Values estimated by a neural network for known or invented materials (not simulated directly).

Q: What does ML-r²SCAN give for the (112) facet of beta-indium(III) sulfide (from the bulk band edges)?
A: The electron affinity is 5.15 eV.